A fitted model's guesses (not simulated directly).

Crystal & Functional & Remark & Work of separation [J/m²] \\
\hline
I4/mmm Sr2TiO4(001) on Pbam Pb3O4(100) & ML-r²SCAN+rVV10 & this method failed a lab check & 0.70 \\
rhombohedral MgPdF$_6$(01-12) with a rhombohedral MoB$_2$(10-14) overlayer & ML-r²SCAN+rVV10 & this method failed a lab check & 3.13 \\
orthorhombic Rb$_2$P$_3$(111) with an anti-Ruddlesden–Popper Ca$_4$Bi$_2$O(001) overlayer & ML-r²SCAN+rVV10 & this method failed a lab check & 0.47 \\
Cmc21 K2Se3(110) on P4mm PbTiO3(100) & ML-r²SCAN+rVV10 & this method failed a lab check & 0.51 \\
P63/mmc Sc2O2S(0001) on Pm-3m ThRh3(100) & ML-r²SCAN+rVV10 & this method failed a lab check & 1.95 \\
cubic K$_2$Se(110) with a tetragonal CuAl$_2$(110) overlayer & ML-r²SCAN+rVV10 & this method failed a lab check & 0.73 \\
tetragonal Cu$_2$CdSiTe$_4$(110) with a perovskite Ti$_3$AlC(100) overlayer & ML-r²SCAN+rVV10 & this method failed a lab check & 1.80 \\
Pm-3m FeNi3(100) on P42/mnm ZnF2(100) & ML-r²SCAN+rVV10 & this method failed a lab check & 1.22 \\